Rough figures, taken from calculations and perturbed at random.

At the approximate r2SCAN (VASP, unrelaxed, k points: 2) level, the energy change on segregation from the bulk for a-Ti0.50Si0.50/Si contact sample #1 with Si-site S in the film (site #1, neighbors 4 × Ti, 1 × Si) is -2.12 eV.
For a-Ti0.50(Si,Ge)0.50/Si0.5Ge0.5 (contact sample 22, dopant: Sb on Ge, plane 4, site 3, NN: 2 Ge, 2 Si), the energy change on segregation from the bulk at the approximate HSE06 + SOC level of theory is -0.3 eV.
Going by approximate HSE06 + SOC, the energy change on segregation from the bulk for B for Si in plane 1 (site 2, with 2 Ti and 3 Si as neighbours) at a contact of amorphous Ti0.50Si0.50 on Si, sample 16 should be about -0.70 eV.
In the case of a-Ti0.50Si0.50/Si contact sample #11 with Si-site Sn in the film (site #1, neighbors 6 × Ti, 2 × Si), the energy change on segregation from the bulk from approximate HSE06 + SOC is about 0.5 eV.
Entry for Ga for Si in plane 5 (site 3, with 4 Si as neighbours) at a contact of amorphous Ti0.50Si0.50 on Si, sample 8: approximate r2SCAN (VASP, relaxed) energy change on segregation from the bulk = about -0.2 eV.
According to approximate HSE06 (VASP, unrelaxed), the energy change on segregation from the bulk for the boron impurity occupying silicon site 2 in plane 4, surrounded by 4 Si, at an amorphous Ti0.50Si0.50 contact on silicon (sample 5) equals -0.9 eV.
When P for Si in plane 1 (site 1, with 4 Si as neighbours) at a contact of amorphous Ti0.33Si0.67 on Si, sample 3 is treated with approximate HSE06 (VASP, unrelaxed, k points: 2), the energy change on segregation from the bulk is about -0.7 eV.
Q: What is the approximate HSE06 + SOC energy change on segregation from the bulk for the Ga-for-Si substitution in layer 2 of a-Ti0.50Si0.50/Si interface sample 14 (site 3, NN: 2 Ti + 4 Si)? A: about -1.39 eV.
Approximate r2SCAN (VASP, relaxed) | sample 1 of the Si0.5Ge0.5/amorphous Ti0.33(Si,Ge)0.67 junction with the Ge atom at site 4 of plane 1 (first shell: 4 Ge) replaced by S | energy change on segregation from the bulk | about -1.5 eV
The approximate r2SCAN (Ansatz, on VASP's structure) value of the energy change on segregation from the bulk for the sulfur impurity occupying silicon site 1 in plane 1, surrounded by 4 Si, at an amorphous Ni0.50Si0.50 contact on silicon (sample 3) is about -1.31 eV.
The approximate r2SCAN (VASP, relaxed, k points: 6) data give the energy change on segregation from the bulk for the phosphorus impurity occupying silicon site 1 in plane 5, surrounded by 4 Si, at an amorphous Ti0.50Si0.50 contact on silicon (sample 17) as -0.5 eV.
Note on the Si0.5Ge0.5/amorphous Ni0.50(Si,Ge)0.50 interface (sample 1) with Ga in place of Si at site 2 of layer 2 (neighboring atoms: 2 Ge and 2 Si): energy change on segregation from the bulk with approximate r2SCAN (Ansatz, on VASP's structure) is -0.01 eV.
For the energy change on segregation from the bulk of a substitutional sulfur dopant at the a-Ti0.50(Si,Ge)0.50-on-Si0.5Ge0.5 contact (wide sample 3, atomic layer 5, Si site 3, neighbouring atoms: 1 Ge and 3 Si), approximate HSE06 + SOC yields -0.9 eV.
According to approximate r2SCAN (VASP, relaxed, k points: 4), the energy change on segregation from the bulk for the arsenic impurity occupying silicon site 1 in plane 2, surrounded by 4 Si, at an amorphous Ni0.50Si0.50 contact on silicon (sample 3) equals about -0.9 eV.
